# Predictions of a model fitted to DFT for possibly hypothetical materials (not calculations)

formula & space group & system & theory & remark & result \\
\hline
LaBe$_3$As$_3$ & R-3 & - & ML-r2SCAN+rVV10 & without LO-TO splitting & maximum zone-center phonon frequency (no LO-TO splitting) 503 cm-1 \\
monolayer Bi2Se3 on ZrC(100) & - & - & ML-r2SCAN+rVV10 & - & rigid work of separation 0.6 J/m^2 \\
amorphous SiO2/HfO2 with an oxide layer of 50% Nb and 50% Gd & - & - & ML-r2SCAN & a learned potential made the glass; this method failed a lab check; the HfO2 is largely crystalline & gate threshold voltage shift -0.21 V \\
CeAl$_2$O$_4$Cl & P-1 & - & ML-r2SCAN+U and HSE06 & - & static dielectric constant 13 \\
Tl$_2$ZrSe$_3$ & P2$_1$/m & - & ML-r2SCAN and r2SCAN+rVV10 & - & static dielectric constant 28 \\
Sr$_2$Sm$_2$O$_5$ & Ima2 & 300 K & ML-r2SCAN & - & κ$_L$ (isotopically pure) 2.4 W/(m K) \\
CoCuTeF & P4/nmm & neutral Co vacancy, Co-rich & ML-r2SCAN & - & formation energy E$_f$ -0.1 eV \\
BaMg$_2$As$_2$(0001) [P-3m1]/CuAu(001) [P4/mmm] & - & - & ML-r2SCAN+rVV10 & this method failed a lab check & work per unit area to separate the interface into two free surfaces 2.0 J/m^2 \\
Sc$_2$Co$_6$B & Fm-3m & (111)-oriented surface & an ML model of the study of adsorption in HSE06+D4 (starting from r2SCAN's structures) & - & energy of adsorption of hydrogen from D4-corrected HSE06 -1.1 eV \\
Cu$_2$Ga$_2$Te$_3$S & C2/m & interstitial S, in the growth limit that most favours this defect & ML-r2SCAN+rVV10 with HSE06 band edges & further charges may be stable & formation energy (E$_F$ = E$_g$/2) 2.0 eV \\
carbon & R-3m & dilute Rh impurity & ML-r2SCAN+rVV10 & - & ΔH$_{sol}$ (elemental solute reference) 5.2 eV \\
Sr$_3$BeTaNbO$_9$ & P3m1 & 300 K & ML-r2SCAN & - & κ$_L$ (isotopically pure) 2.9 W/(m K) \\
PrBe$_2$ZnN$_3$ & P-1 & - & ML-r2SCAN & - & electron effective mass 0.7 m₀ \\
InGa$_2$F$_9$ & P321 & - & ML-r2SCAN & without LO-TO splitting & maximum zone-center phonon frequency (no LO-TO splitting) 645 cm-1 \\
Ba$_4$Te$_3$O$_{10}$ & Cmce & O vacancy diffusion, ion charge: -2, path: the easiest & ML-HSE06 on a learned potential's paths & - & diffusion barrier 0.5 eV \\
BaGeSiS$_4$ & P2$_1$/m & interstitial Li atom, in the growth limit that most favours this defect & ML-r2SCAN+rVV10 with HSE06 band edges & further charges may be stable & formation energy (E$_F$ = E$_g$/2) 0.7 eV \\
GaGeSiP & Cc & - & ML-r2SCAN+rVV10 & without LO-TO splitting & maximum zone-center phonon frequency (no LO-TO splitting) 459 cm-1 \\
MgZn$_3$O$_4$ & Pmn2$_1$ & Al substituting for Mg, in the growth limit that most favours this defect & ML-r2SCAN with HSE06 band edges & further charges may be stable & formation energy (E$_F$ = E$_g$/2) -1.1 eV \\
MgBe$_2$In$_6$O$_{12}$ & P2$_1$ & interstitial H atom, in the growth limit that most favours this defect & ML-r2SCAN with HSE06 band edges & further charges may be stable & formation energy (E$_F$ = E$_g$/2) -0.2 eV \\
amorphous Mo52Zr48 oxide & - & - & ML-r2SCAN+rVV10 & a learned potential made the glass & formation energy per atom -2.9 eV atom⁻¹ \\
ScBiTe4 & P41212 & - & ML-r2SCAN & - & static dielectric constant 39 \\
SrAlSb2AsP16 & I4/mmm & - & ML-r2SCAN+rVV10 & - & estimated bandgap 0.6 eV \\
V$_6$Ga$_5$ & C2/m & neutral missing vanadium atom, μ_V at the V-rich limit & ML-r2SCAN & - & formation energy E$_f$ 1.4 eV \\
Sc$_3$Ti$_9$Mn$_2$Ni$_2$ & Cc & - & ML-r2SCAN & - & plasma frequency ω$_p$ 1.4 eV \\
P4/mmm TiAl(110) on Pnnm NiSb2(010) & - & - & ML-r2SCAN+rVV10 & this method failed a lab check & work per unit area to separate the interface into two free surfaces 2.0 J/m^2 \\
GaNb on amorphous Al2O3 with 2 O/nm² between them & - & - & ML-r2SCAN & a learned potential made the glass; this method failed a lab check & effective work function 4.5 eV \\
Hf10Sc6B12Ir5 & P3 & - & ML-r2SCAN & - & formation energy -0.9 eV atom⁻¹ \\
amorphous 26.6Sc$_2$O$_3$·45.6TeO$_2$·27.8ZrO$_2$ & - & - & ML-r2SCAN with HSE06's shift & a learned potential made the glass; this method failed a lab check & estimated Tauc gap 4.0 eV \\
diamond(111)–lutetium interface & - & - & ML-r2SCAN with HSE06 band edges & this method failed a lab check & Schottky barrier to the conduction band 4.1 eV \\
Cmcm BaPd(010) on Pm-3m KZnF3(100) & - & - & ML-r2SCAN+rVV10 with HSE06 band edges & this method failed a lab check & Schottky barrier to the conduction band 0.7 eV \\
NaMg$_3$OsO$_6$ & R-3c & paired Mg-on-Na and Na-on-Mg antisites, charge: 0 & ML-r2SCAN & - & antisite pair formation energy (nearby sites) 1.2 eV \\
Cu$_5$AuGa & Cmmm & - & ML-r2SCAN & - & plasma frequency ω$_p$ 7.0 eV \\